Surrogate-model predictions

{"compound": "GeO2", "space_group": "P3121", "system": "Br(O) diffusing via V(O) carrying total charge +1, α-quartz", "method": "ML-predicted HSE06", "migration energy [eV]": 3.66}
{"compound": "SiC", "system": "Re substituting Si and migrating via a Si vacancy in the +2 charge state, 3C", "method": "ML-r2SCAN", "energy barrier for diffusion (excluding formation) [eV]": 5.42}
{"compound": "zinc-blende CdTe", "system": "Au_int^+1", "method": "surrogate r2SCAN", "diffusion barrier [eV]": 0.46}
{"compound": "YF3", "space_group": "Pnma", "system": "diffusing Pd interstitials with charge +1, orthorhombic", "method": "ML-HSE06", "long-range migration barrier [eV]": 1.28}
{"compound": "TaC", "system": "Al on C moving with a neighbouring V_C, rock-salt", "method": "estimated r2SCAN", "migration barrier [eV]": 4.25}
{"compound": "ZnO", "space_group": "P63mc", "system": "Pt migration by the interstitial mechanism, wurtzite, charge +3", "method": "ML-predicted HSE06", "activation energy for migration [eV]": 1.14}
{"compound": "tetragonal ZrO2", "system": "S_i in charge state 0", "method": "ML-HSE06", "migration enthalpy [eV]": 0.99}
{"compound": "CaF2", "space_group": "Fm-3m", "system": "In atom at an interstitial site in the +3 charge state, fluorite-type", "method": "ML-HSE06", "energy barrier for diffusion (excluding formation) [eV]": 2.2}
{"compound": "hcp Ti", "system": "vacancy-assisted As on Ti sites (with V_Ti)", "method": "ML-predicted r2SCAN", "migration enthalpy [eV]": 1.01}
{"compound": "SnO", "system": "interstitial In atoms [+3], tetragonal", "method": "ML-predicted r2SCAN", "energy barrier for diffusion (excluding formation) [eV]": 0.79}
{"compound": "zinc-blende ZnTe", "system": "Ti_Zn–V_Zn pair with charge 0", "method": "ML-r2SCAN", "migration enthalpy [eV]": 1.42}
{"compound": "θ-Al2O3", "system": "mobile interstitial C, q = 0", "method": "surrogate r2SCAN", "long-range migration barrier [eV]": 1.5}
{"compound": "ZnS", "space_group": "F-43m", "system": "Re_Zn + V_Zn complex with charge 0, zinc-blende", "method": "ML-estimated HSE06", "kinetic barrier to long-range diffusion [eV]": 2.04}
{"compound": "ZrSiO4", "space_group": "I41/amd", "system": "S_O–V_O pair in charge state 0, zircon-type", "method": "ML-predicted r2SCAN", "migration barrier [eV]": 3.97}
{"compound": "Y3Al5O12", "space_group": "Ia-3d", "system": "migration of interstitial W, garnet, charge 0", "method": "estimated r2SCAN", "activation energy for migration [eV]": 1.2}
{"compound": "AlAs", "space_group": "F-43m", "system": "Ni migration by the interstitial mechanism, zinc-blende, charge +2", "method": "ML-estimated r2SCAN", "migration energy [eV]": 0.67}
{"compound": "Pt", "space_group": "Fm-3m", "system": "Ta migration by the vacancy mechanism, fcc, on Pt's site, paired with a vacancy of Pt", "method": "ML-r2SCAN", "kinetic barrier to long-range diffusion [eV]": 1.46}
{"compound": "GaSb", "space_group": "F-43m", "system": "S on interstitial sites in charge state -2, zinc-blende", "method": "ML-estimated r2SCAN", "migration enthalpy [eV]": 1.18}
{"compound": "HfO2", "system": "-3 state of the N interstitial, polar orthorhombic", "method": "surrogate r2SCAN", "diffusion barrier [eV]": 1.3}
{"compound": "GaAs", "space_group": "F-43m", "system": "Hf_i in charge state 0, zinc-blende", "method": "surrogate r2SCAN", "migration barrier [eV]": 1.66}
{"compound": "diamond", "system": "Mn on C moving with a neighbouring V_C, q = -1", "method": "ML-estimated r2SCAN", "long-range migration barrier [eV]": 7.43}
{"compound": "ZnSe", "space_group": "F-43m", "system": "+2 state of vacancy-assisted Te on Se sites (with V_Se), zinc-blende", "method": "ML-r2SCAN", "kinetic barrier to long-range diffusion [eV]": 1.83}
{"compound": "Sc2O3", "space_group": "Ia-3", "system": "diffusing Ta interstitials carrying total charge +5, bixbyite", "method": "estimated r2SCAN", "rate-limiting migration barrier [eV]": 2.69}
{"compound": "In2O3", "space_group": "Ia-3", "system": "interstitial I atom carrying total charge -1, bixbyite", "method": "ML-predicted HSE06", "long-range migration barrier [eV]": 1.63}
{"compound": "Y2O3", "system": "Ti atom at an interstitial site in charge state +1, bixbyite", "method": "estimated r2SCAN", "migration energy [eV]": 1.88}
{"compound": "Si", "space_group": "Fd-3m", "system": "Y_Si–V_Si complex with charge -2, diamond-cubic", "method": "surrogate r2SCAN", "kinetic barrier to long-range diffusion [eV]": 2.27}
{"compound": "zinc-blende BAs", "system": "substitutional Ca on the B sublattice diffusing with a B vacancy in charge state 0", "method": "estimated HSE06", "energy barrier for diffusion (excluding formation) [eV]": 3.95}
{"compound": "SiGe, ordered as zinc blende (the real alloy is random)", "system": "Ag atom at an interstitial site with charge 0", "method": "ML-estimated r2SCAN", "kinetic barrier to long-range diffusion [eV]": 0.45}
{"compound": "InP", "system": "S substituting P and migrating via a P vacancy, q = -2, zinc-blende", "method": "ML-HSE06", "long-range migration barrier [eV]": 2.37}
{"compound": "hexagonal La2O3", "system": "mobile interstitial Pd with charge +1", "method": "ML-predicted r2SCAN", "migration barrier [eV]": 0.78}
{"compound": "GaP", "space_group": "F-43m", "system": "vacancy-mediated N diffusion, zinc-blende, on P's site, paired with a vacancy of P, charge -1", "method": "surrogate r2SCAN", "migration barrier [eV]": 2.53}
{"compound": "germanium", "system": "substitutional K on the Ge sublattice diffusing with a Ge vacancy in charge state +1", "method": "ML-estimated r2SCAN", "kinetic barrier to long-range diffusion [eV]": 1.89}